# Values estimated by a neural network (not calculations)

Calculations on CdPbCaO2Cl2 [No. 8] with ML-r2SCAN meta-GGA yield a hole density of states mass of 3.7 m_e. With ML-r2SCAN meta-GGA, we obtain for TiMnRh [Imma] an elastic constant (C12) of 93 GPa. Calculations on AlGaPtRu [No. 216] with ML-r2SCAN meta-GGA yield a predicted band gap with spin-orbit coupling of 0.0 eV. With ML-r2SCAN meta-GGA, we obtain for PdCu6Y3La5 [No. 22] an interband ε2 (1.25 eV) of 35. With ML-r2SCAN meta-GGA, we obtain for La2FeTi [No. 225] a cohesive energy of 4.1 eV/atom. With ML-r2SCAN meta-GGA, we obtain for AuY3As3Ge2 [No. 189] a highest plasma frequency of 4.0 eV. With ML-r2SCAN meta-GGA, we obtain for BiAg8Sr3 [No. 160] a reflectance (633 nm) of 63 %. Calculations on Be2HgMgSe4 [No. 121] with ML-r2SCAN and r2SCAN+rVV10 yield an ionic permittivity of 3.8. With ML-r2SCAN+rVV10, we obtain for AmOI [No. 129] an absorption of a small sphere in water (700 to 1350 nm) of 3.0 μm²/μm³. With ML-r2SCAN+rVV10, we obtain for InAg3I6 [No. 5] a longitudinal sound speed of 2.1 km/s. With ML-r2SCAN+rVV10, we obtain for Zr3TeS8 [No. 166] an electron mass (along c) of 1.7 m_e. With ML-r2SCAN meta-GGA, we obtain for Y2Pd2Cu15 [R-3m] an absorption of a small sphere in water (700 to 1350 nm) of 3.8 μm²/μm³.